These calculated values have been blurred a little, so none is exact.

Modelling Nb-vacancy-assisted migration of Nb-site In in Nb with approximate r²SCAN, one finds that the activation energy for diffusion is about 3.36 eV.
Within approximate PBE0, the binding energy Eb for (F_i-F_i)^{×} from F_i^{×} + F_i^{×} (energy released on pairing) for a native F interstitial complexed with a native F interstitial in fluorite CaF2 comes to 0.34 eV.
Method: approximate r²SCAN; property: ΔE_seg (In0.25Ga0.75As bulk → interface); structure: Sb in place of As at the interface of In0.25Ga0.75As on GaAs(001) (0.78×10¹⁴ per cm²); value: 0.0 eV.
If approximate HSE is used for Y incorporated on the Hf sublattice complexed with Ga incorporated on the Hf sublattice in ordered Hf0.5Zr0.5O2 (Pc, an ordered alloy) (remark: the host may rearrange around Ga_Hf–Y_Hf(0)), the resulting binding energy Eb for neutral pair from neutral constituents (energy released on pairing) is 0.9 eV.
In the case of Al-vacancy-assisted migration of Al-site Zr in Al2O3 (R-3c, corundum, -2 charge state), the energy barrier for three-dimensional migration from approximate r²SCAN is about 2.92 eV.
We report the approximate r²SCAN ideal work of separation with unrelaxed surfaces for a-Al2O3 with a crystalline Mo3Ni overlayer (remark: a learned potential made the glass) as 1.89 J/m^2.
Within approximate HSE, the energy change on moving the impurity from bulk silicon to the interface for interstitial bromine at the interface of germanium grown on (111)-oriented silicon (1.95×10¹⁴ per cm²) (remark: another sort of site lies lower) comes to -0.3 eV.
